Estimates, from a fitted model

For each compound: ML-estimated refraction index; ML-estimated compression modulus [GPa]; ML-estimated fundamental band gap [eV]; ML-estimated Debye temperature Θ_D [K]; ML-estimated shear modulus [GPa]
MgSnAs2 3.25 54 1.11 265 23.6
RbSbBr4O8 1.90 21 3.08 183 11.7
La2HoBrO4 2.01 77 5.00 303 38.3
K5MoCl3O13 1.58 20 4.31 244 10.0
CaLiF3 1.44 75 11.51 548 44.1
BaCl0.9Br0.1F (space group P4/nmm) 1.67 45 7.55 247 20.4
Na2PtCl6 1.81 17 2.00 175 8.0
Rb2ReBr6 1.95 15 2.01 124 7.1